Values estimated by a neural network for possibly hypothetical materials

When ScMnCu<sub>2</sub>Pt<sub>8</sub> (C2/c, monoclinic) is calculated with ML-DFT (r2SCAN), the incompressibility is 213 GPa.

We ran ML-r²SCAN+rVV10 on Th<sub>4</sub>GePb<sub>3</sub> (Pm-3m, cubic) and found that its incompressibility is 79 GPa.

We ran ML-DFT (r2SCAN) on Na<sub>2</sub>CaO<sub>2</sub> (I-42d, tetragonal) and found that its incompressibility is 55 GPa.

When YAl<sub>2</sub>(BO<sub>3</sub>)<sub>2</sub>(OH)<sub>3</sub> (P3, trigonal) is calculated with ML-r²SCAN+U+rVV10, the incompressibility is 131 GPa.

We ran ML-DFT-PBEsol on CoAuAs (Pnma, orthorhombic) and found that its incompressibility is 154 GPa.

When Ra<sub>8</sub>Cu<sub>4</sub>(NO<sub>4</sub>)(PO<sub>4</sub>)<sub>7</sub> (Pm, monoclinic) is calculated with ML-r²SCAN+U, the incompressibility is 53 GPa.

We ran ML-r²SCAN+rVV10 on Sm16OsZn7Sb32 (Cmmm) and found that its incompressibility is 67 GPa.

When CuCo<sub>4</sub>O<sub>8</sub> (R-3m, rhombohedral) is calculated with ML-DFT (r2SCAN), the incompressibility is 140 GPa.

When Na<sub>2</sub>Li<sub>3</sub>Zn<sub>10</sub>Ga<sub>5</sub>Se<sub>20</sub> (P-4m2, tetragonal) is calculated with ML-r²SCAN+rVV10, the incompressibility is 53 GPa.

When TaNb<sub>6</sub>V<sub>6</sub>RhW<sub>2</sub> (I4/mmm, tetragonal) is calculated with ML-DFT (r2SCAN), the incompressibility is 208 GPa.

We ran ML-r²SCAN+rVV10 on NaAgP<sub>2</sub>S<sub>6</sub> (C2/m, monoclinic) and found that its incompressibility is 22 GPa.

We ran ML-r²SCAN+rVV10 on Sr5Al2Sb6 (Pnma) and found that its incompressibility is 40 GPa.